Estimated by a model fitted to DFT

We ran surrogate r2SCAN+rVV10 on cubic Ti2C (111)/cubic InAs (110) (remark: this method failed a lab check: work of separation) and found that its ideal work of separation is 2.8 J m⁻².
We ran surrogate r2SCAN+rVV10 on rhombohedral GeTe (11-20)/monoclinic ScTaO4 (110) and found that its ideal work of separation is 0.5 J m⁻².
We ran surrogate r2SCAN+rVV10 on fcc Th (100)/trigonal MgI2 (0001) (remark: this method failed a lab check: work of separation) and found that its ideal work of separation is 0.3 J m⁻².
When the interface between La (111) and LaScO3 (010) is calculated with surrogate r2SCAN+rVV10 (remark: this method failed a lab check: a work of adhesion's change between two substrates), the ideal work of separation is 2.1 J m⁻².
When hexagonal WC (10-10)/B20 PdGa (110) is calculated with surrogate r2SCAN+rVV10, the ideal work of separation is 2.8 J m⁻².
When Fd-3m LuRh2(110) on P2/c InTaO4(110) is calculated with surrogate r2SCAN+rVV10 (remark: this method failed a lab check: work of separation), the ideal work of separation is 2.9 J m⁻².
When the interface between Re (0001) and MoB2 (01−12) is calculated with surrogate r2SCAN+rVV10 (remark: this method has passed no lab check, and failed one on pairs that react), the ideal work of separation is 4.3 J m⁻².
When c-BN (110)/cubic SrS (100) is calculated with surrogate r2SCAN+rVV10, the ideal work of separation is 0.5 J m⁻².